Estimated by a model fitted to DFT

Task: estimate the ML-r²SCAN+rVV10 result for P42/mnm MoO2(100) on P63/mmc Re(0001).
Answer: interfacial work of separation 3.29 J m⁻²

Task: estimate the ML-r²SCAN+rVV10 result for cubic LuMg(110)/orthorhombic ZrPtGe(101).
Answer: interfacial work of separation 3.12 J m⁻²